{"compound": "Cs9UCd3S2Cl17", "space_group": "C2/m, No. 12", "method": "ML-r2SCAN+rVV10", "mean electron effective mass [m_e]": 25.6}
{"compound": "CaIn6RhF14", "space_group": "C2/c", "method": "ML-r²SCAN", "mean electron effective mass [m_e]": 3.8}
{"compound": "C30H28MgN8O6S2", "space_group": "P-1, No. 2", "method": "ML-r2SCAN+rVV10", "mean electron effective mass [m_e]": 8.6}
{"compound": "CdMnAl4S8", "space_group": "C2, No. 5", "method": "ML-r²SCAN", "mean electron effective mass [m_e]": 0.89}